Machine-learning estimates, not calculations

crystal, space group, system, method, binding energy Eb (positive means attraction) for Na_Hf^3- + P_O^5+ → (Na_Hf–P_O)^2+ [eV]
monoclinic HfO2, P21/c, Na atom occupying a Hf lattice site next to a P atom occupying an O lattice site (NaHf–PO), ML-predicted HSE06 hybrid DFT, 4.51